Surrogate-model predictions

With ML-predicted r2SCAN+rVV10, we obtain for Tl (0001) bonded to LiNbO3 (11−20) (remark: this method failed a lab check: a work of adhesion's change between two substrates) a work of separation (WoS) of 0.41 J m-2. Calculations on monoclinic Ni3Sn4 (100) on orthorhombic Ti3B4 (001) with ML-predicted r2SCAN+rVV10 yield a work of interfacial separation of 3.75 J m-2. With ML-predicted r2SCAN+rVV10, we obtain for La (111) bonded to Nb-terminated Nb2AlC (0001) (remark: this method has passed no lab check, and failed one on pairs that react) a work of separation (WoS) of 3.09 J m-2. With ML-predicted r2SCAN+rVV10, we obtain for hexagonal NiAs (10-10) on cubic Li2Se (111) (remark: this method failed a lab check: work of separation) a work of interfacial separation of 0.41 J m-2. Calculations on Tl(0001) on La-ended La2SiO5(010) (X1 oxyorthosilicate structure) with ML-predicted r2SCAN+rVV10 (remark: this method failed a lab check: a work of adhesion's change between two substrates) yield a work of separation (WoS) of 0.56 J m-2. Calculations on orthorhombic Sb2Se3 (100) on tetragonal AlInAs2 (001) [zincblende (100)] with ML-predicted r2SCAN+rVV10 yield a work of interfacial separation of 0.29 J m-2. With ML-predicted r2SCAN+rVV10, we obtain for C40 TaGe2 (10-10) on cubic ZrRu (110) a work of interfacial separation of 3.54 J m-2. With ML-predicted r2SCAN+rVV10, we obtain for fcc Pt (111) on hexagonal NbAu2 (10-11) a work of interfacial separation of 3.97 J m-2. Calculations on C15 ScNi2 (110) on skutterudite IrAs3 (110) with ML-predicted r2SCAN+rVV10 (remark: this method failed a lab check: work of separation) yield a work of interfacial separation of 3.49 J m-2. With ML-predicted r2SCAN+rVV10, we obtain for Pm-3m CuAu3(111) on Pnma K2SO4(100) (remark: this method failed a lab check: work of separation) a work of interfacial separation of 0.3 J m-2. Calculations on P-31c Ti3O(0001) on Pm-3m HfRu(111) with ML-predicted r2SCAN+rVV10 yield a work of interfacial separation of 4.97 J m-2. With ML-predicted r2SCAN+rVV10, we obtain for Pm-3m VIr3(110) on Pm-3m Cu3Au(100) a work of interfacial separation of 4.08 J m-2.